Approximate values from a learned model for real and hypothetical materials:

crystal	functional	remark	optical constant n at 633 nm
amorphous Sn39Hf31Ga30 oxide	ML-r²SCAN with HSE06's shift	a learned potential made the glass; this method failed a lab check	2.016